crystal & space group & theory & remark & result \\
\hline
amorphous Ge70Sr15Ti8Bi7 oxide & - & ML-r2SCAN with HSE06's shift & a learned potential made the glass; this method failed a lab check & predicted E$_{g}$ (Tauc) 4.50 eV \\
C$_{14}$H$_{12}$CdN$_{4}$O$_{5}$S$_{2}$ & C2/c & ML-HSE06+D3 & - & ΔE$_{f}$ -0.25 eV atom⁻¹ \\
Mg5Sb2Te2 & Cmce & ML-DFT (r2SCAN) & - & predicted band gap 1.25 eV \\
4H-SiC covered by a-Ge$_{0.6}$Sr$_{0.4}$O$_{1.6}$ & - & ML-r2SCAN with hybrid band edges & a learned potential made the glass; this method failed a lab check & conduction band offset (insulator relative to the semiconductor) 0.09 eV \\